Every entry in this file is a machine-learned estimate of what the listed functional would return, not a calculated or measured result. Some random noise has been added.

Method: ML-predicted HSE06; property: capture energy (drop in energy on adding one neutral interstitial to the neutral cluster); structure: the dopant-decorated vacancy Se3V in diamond-cubic Ge (Fd-3m) with interstitial Nb attached; value: about 2.27 eV.
Going by ML-predicted HSE06, the binding energy (positive if they attract) (between neutral defects) for a La–Zn defect pair (La$_\text{Ge}$–Zn$_\text{Ge}$) in diamond-cubic Ge should be 1.5 eV.
We consider Pt incorporated on the Ge sublattice paired with an interstitial Sc atom in zincblende Si$_{0.5}$Ge$_{0.5}$ (ordered alloy phase), for which the ML-predicted HSE06 binding energy E$_{b}$ (positive if bound) for neutral defects is 2.13 eV.
For the E$_b$ for neutral defects (positive if bound) for a chromium–gold defect pair (Cr$_{\mathrm{Si}}$–Au$_{\mathrm{i}}$) in zinc-blende SiGe (#216, atomically ordered alloy), the ML-predicted HSE06 value is 3.0 eV.
Result for an extra Ru atom between lattice sites added to the dopant-decorated vacancy In3V in silicon-I, ML-predicted HSE06 level, trap binding energy (last interstitial only, all species neutral, positive if trapped): about 1.8 eV.
For reference, the ML-predicted HSE06 binding energy (positive if they attract) (between neutral defects) for the complex formed by a Cr interstitial and a vanadium interstitial in zinc-blende Si0.5Ge0.5 (an ordered alloy) is about 1.27 eV.
ML-predicted HSE06 puts the binding energy (positive if they attract) (between neutral defects) for Cd on Ge's site next to W on Si's site in zinc-blende SiGe (F-43m, an ordered alloy) at about 0.0 eV.
Applied to Zr at an interstitial site added to a vacancy with one P on neighbouring lattice sites in diamond cubic Si (Fd-3m), ML-predicted HSE06 gives the interstitial binding energy (relative to the existing neutral cluster and a distant neutral interstitial, positive if bound) as about 3.6 eV.
[ML-predicted HSE06] The pairing energy for neutral pair from neutral constituents (positive if bound) for a Ti–Si defect pair (Tiᵢ–Si_Ge) in Ge is about 0.52 eV.
The ML-predicted HSE06 prediction for the association energy for neutral defects (positive means attraction) of the La-Fe pair (La$_\text{Ge}$–Fe$_\text{i}$) in zincblende SiGe (ordered alloy phase) is 2.4 eV.
Going by ML-predicted HSE06, the total association energy (energy released when the vacancy and all dopants come together, all species neutral) for a vacant site bordered by two Al and two S in substitutional positions in diamond-cubic germanium should be 4.98 eV.
According to ML-predicted HSE06, the interstitial trapping energy for diamond-cubic Ge (Fd-3m, cubic) containing an extra Li atom between lattice sites attached to a cluster of three Si substituted next to a vacancy (remark: all defects neutral) equals about 1.3 eV.
The ML-predicted HSE06 data give the association energy for neutral pair from neutral constituents (positive means attraction) for the tungsten–arsenic complex (W_{i}–As_{Ge}) in zinc-blende SiGe (F-43m, ordered arrangement of the alloy atoms) as 0.3 eV.
The table lists the ML-predicted HSE06 association energy for neutral pair from neutral constituents (positive = bound) for the Bi-Li pair (Bi_Si–Li_i) in silicon (Si) as 0.1 eV.
Q: What is the ML-predicted HSE06 capture energy (drop in energy on adding one neutral interstitial to the neutral cluster) for Ag at an interstitial site held at a single N3V defect in Si-I? A: about 3.1 eV.
Next is a complex of an O atom occupying a Ge lattice site and a H interstitial defect in zinc blende SiGe (an ordered alloy), where ML-predicted HSE06 puts the binding energy (positive if they attract) (between neutral defects) at about 2.23 eV.
